Machine-learning estimates, not calculations

Pm-3m Ti3AlN(110) on P4/mmm MnPd(001) by ML-estimated r2SCAN+rVV10 -> work of separation 4 J m⁻²
Y₂Ge₂O₇(100) (P4₃2₁2) with a BiPO₄(101̄0) (P3₁21) overlayer by ML-estimated r2SCAN+rVV10 -> work of separation 1.32 J m⁻²